Surrogate-model predictions

cuprite Cu2O, Fe_Cu-Cr_i complex by ML-HSE06 -> binding energy (positive if they attract) (Fe_Cu(0) + Cr_i(+1) → Fe_Cu–Cr_i(+1)) 0.7 eV